Task: estimate the ML-RPBE result for the (110) surface plane of TiAu2 (I4/mmm, No. 139).
Answer: DFT-RPBE OH adsorption energy -0.98 eV

Task: estimate the ML-r2SCAN result for the (110) surface plane of Sr2ScNbO6 (P2_1/c, No. 14).
Answer: ionization potential 5.08 eV

Task: estimate the ML-r2SCAN result for Y2V5Zn4Ag2Rh3 (P3m1, No. 156).
Answer: room-temperature resistivity 115 micro-ohm cm

Task: estimate the ML-r2SCAN+rVV10 result for Ba2Au (P-4m2).
Answer: bulk elastic modulus 15.9 GPa